Surrogate-model predictions

{"formula": "zinc (10-10) (P63/mmc) with a niobium ditelluride (20-1) (C2/m) overlayer", "xc": "ML-estimated r²SCAN+rVV10", "work of separation W_sep [J/m²]": 0.55}
{"formula": "SrPd5 (0001) (P6/mmm) with an YGe3 (010) (Cmcm) overlayer", "xc": "ML-estimated r²SCAN+rVV10", "work of separation W_sep [J/m²]": 3.8}
{"formula": "TaNi3 (001) (Pmmn) with a ThRh3 (111) (Pm-3m) overlayer", "xc": "ML-estimated r²SCAN+rVV10", "work of separation W_sep [J/m²]": 4.12}
{"formula": "Pm-3m TmAu(110) on P63/mmc Ti(10-10)", "xc": "ML-estimated r²SCAN+rVV10", "work of separation W_sep [J/m²]": 3}
{"formula": "Nb3Te (110) (Pm-3n) with a vanadium (110) (Im-3m) overlayer", "xc": "ML-estimated r²SCAN+rVV10", "work of separation W_sep [J/m²]": 4.93}
{"formula": "lanthanum oxyfluoride (101) (P4/nmm) with a strontium (10-10) (P63/mmc) overlayer", "xc": "ML-estimated r²SCAN+rVV10", "remark": "this method failed a lab check: work of separation", "work of separation W_sep [J/m²]": 0.76}
{"formula": "P63/mmc PtSn(10-11) on P213 RhSi(100)", "xc": "ML-estimated r²SCAN+rVV10", "work of separation W_sep [J/m²]": 2.49}
{"formula": "YNiBi (110) (F-43m) with an actinium (110) (Fm-3m) overlayer", "xc": "ML-estimated r²SCAN+rVV10", "remark": "this method failed a lab check: work of separation", "work of separation W_sep [J/m²]": 1.66}
{"formula": "titanium aluminide (110) (P4/mmm) with a tantalum nitride (11-20) (P-62m) overlayer", "xc": "ML-estimated r²SCAN+rVV10", "work of separation W_sep [J/m²]": 3.64}
{"formula": "lead (111) (Fm-3m) with a Nb3Te (111) (Pm-3n) overlayer", "xc": "ML-estimated r²SCAN+rVV10", "work of separation W_sep [J/m²]": 2.24}
{"formula": "yttrium dihydride (111) (Fm-3m) with a PdCoO2 (0001) (R-3m) overlayer", "xc": "ML-estimated r²SCAN+rVV10", "work of separation W_sep [J/m²]": 4.76}
{"formula": "film of gold (001) on barium fluoride (110) (fluorite structure)", "xc": "ML-estimated r²SCAN+rVV10", "remark": "this method failed a lab check: a work of adhesion's change between two substrates", "work of separation W_sep [J/m²]": 0.41}
{"formula": "film of aluminum (111) on zinc metatitanate (0001) (ilmenite structure)", "xc": "ML-estimated r²SCAN+rVV10", "remark": "this method failed a lab check: a work of adhesion's change between two substrates", "work of separation W_sep [J/m²]": 1.07}
{"formula": "Au(111) on HfO2(210) (polar orthorhombic hafnia structure)", "xc": "ML-estimated r²SCAN+rVV10", "remark": "this method failed a lab check: a work of adhesion's change between two substrates", "work of separation W_sep [J/m²]": 0.88}
{"formula": "lithium iodide (110) (Fm-3m) with a platinum manganese (110) (P4/mmm) overlayer", "xc": "ML-estimated r²SCAN+rVV10", "remark": "this method failed a lab check: work of separation", "work of separation W_sep [J/m²]": 0.8}
{"formula": "beryllium telluride (100) (F-43m) with a silicon (110) (Fd-3m) overlayer", "xc": "ML-estimated r²SCAN+rVV10", "work of separation W_sep [J/m²]": 1.44}
{"formula": "TbMg (110) (Pm-3m) with a bismuth (0001) (R-3m) overlayer", "xc": "ML-estimated r²SCAN+rVV10", "work of separation W_sep [J/m²]": 1.44}
{"formula": "hafnium oxide (001) (P42/nmc) with a tantalum oxynitride (100) (P21/c) overlayer", "xc": "ML-estimated r²SCAN+rVV10", "work of separation W_sep [J/m²]": 3.16}
{"formula": "Pd20Te7 (11-20) (R-3) with a tantalum trisulfide (10-1) (P21/m) overlayer", "xc": "ML-estimated r²SCAN+rVV10", "work of separation W_sep [J/m²]": 0.72}
{"formula": "lanthanum bismuthide (100) (Fm-3m) with a lanthanum antimonide (100) (Fm-3m) overlayer", "xc": "ML-estimated r²SCAN+rVV10", "work of separation W_sep [J/m²]": 1.25}
{"formula": "silver aluminate (11-20) (P63/mmc) with an Ag3Sn (021) (Pmmn) overlayer", "xc": "ML-estimated r²SCAN+rVV10", "remark": "this method failed a lab check: work of separation", "work of separation W_sep [J/m²]": 1}
{"formula": "film of cadmium (0001) on zirconia (001) (baddeleyite structure)", "xc": "ML-estimated r²SCAN+rVV10", "remark": "this method failed a lab check: a work of adhesion's change between two substrates", "work of separation W_sep [J/m²]": 0.51}
{"formula": "HfSiS (001) (P4/nmm) with a copper diselenide (010) (Pnnm) overlayer", "xc": "ML-estimated r²SCAN+rVV10", "work of separation W_sep [J/m²]": 0.31}
{"formula": "film of titanium nitride (001) on silica (100) (rutile structure)", "xc": "ML-estimated r²SCAN+rVV10", "remark": "this method failed a lab check: a work of adhesion's change between two substrates", "work of separation W_sep [J/m²]": 0.58}
{"formula": "SiGe (110) (F-43m) with a lanthanum aluminate (10-14) (R-3c) overlayer", "xc": "ML-estimated r²SCAN+rVV10", "work of separation W_sep [J/m²]": 2.38}
{"formula": "zinc germanium nitride (010) (Pna21) with a Cr3C (011) (Pnma) overlayer", "xc": "ML-estimated r²SCAN+rVV10", "remark": "this method failed a lab check: work of separation", "work of separation W_sep [J/m²]": 3.65}
{"formula": "zinc telluride (110) (F-43m) with a Mo3B2 (100) (P4/mbm) overlayer", "xc": "ML-estimated r²SCAN+rVV10", "remark": "this method failed a lab check: work of separation", "work of separation W_sep [J/m²]": 2.18}
{"formula": "lithium peroxide (0001) (P63/mmc) with a silicon carbide (110) (F-43m) overlayer", "xc": "ML-estimated r²SCAN+rVV10", "work of separation W_sep [J/m²]": 1.31}
{"formula": "P63/mmc TiSe(10-10) on P-3m1 AgScSe2(10-14)", "xc": "ML-estimated r²SCAN+rVV10", "remark": "this method failed a lab check: work of separation", "work of separation W_sep [J/m²]": 0.59}
{"formula": "NdRhO3 (001) (Pnma) with a nickel carbide (01-12) (R-3c) overlayer", "xc": "ML-estimated r²SCAN+rVV10", "remark": "this method failed a lab check: work of separation", "work of separation W_sep [J/m²]": 2.74}
{"formula": "KPrS2 (0001) (R-3m) with a molybdenum ditelluride (0001) (P63/mmc) overlayer", "xc": "ML-estimated r²SCAN+rVV10", "work of separation W_sep [J/m²]": 0.23}
{"formula": "phosphorus (010) (Cmce) with a molybdenum disulfide (0001) (P63/mmc) overlayer", "xc": "ML-estimated r²SCAN+rVV10", "work of separation W_sep [J/m²]": 0.32}